Output of a DFT surrogate:

At the ML-RPBE level, the (310) surface of NbV18CrW2 in I-43m shows a DFT-RPBE adsorption energy E_ads of H of -0.87 eV.